Surrogate-model predictions

A pair made of Ga-site Y and O-site C (Y_Ga–C_O) in monoclinic gallium oxide was studied in ML-predicted HSE06, where its binding energy (positive if they attract) (Fermi level at the conduction band's bottom) equals -0.6 eV. Within ML-predicted HSE06, a pair made of Si-site Ga and C-site Au (Ga_Si–Au_C) in 4H-silicon carbide is found to have a binding energy (positive if they attract) (Fermi level at the valence band's top) of 1.46 eV. Within ML-estimated HSE06, a pair made of the Mn interstitial and Hf-site La (Mn_i–La_Hf) in monoclinic hafnium oxide is found to have a binding energy (positive if they attract) (La_Hf(-1) + Mn_i(0) → La_Hf–Mn_i(-1)) of 0.28 eV.